# Values estimated by a neural network for materials that may not exist

ML-r2SCAN with HSE06's shift run on non-crystalline Sn₁₆.₂Al₁₂.₉La₇.₇O₆₃.₂ (remark: a learned potential made the glass; this method failed a lab check) finished: predicted optical band gap (Tauc) = 3.67 eV
ML-r2SCAN with HSE06's shift run on non-crystalline Ta₂₄.₉Ba₂.₄Te₁.₅Ti₁.₂O₇₀ (remark: a learned potential made the glass; this method failed a lab check) finished: predicted optical band gap (Tauc) = 4.52 eV